Predictions of a model fitted to DFT for real and hypothetical materials:

Crystal & Space group & Theory & Predicted band gap [eV] \\
\hline
InCd$_{3}$ScTh$_{15}$Te$_{14}$ & P4/mmm, #123 & ML-HSE & 0.0 \\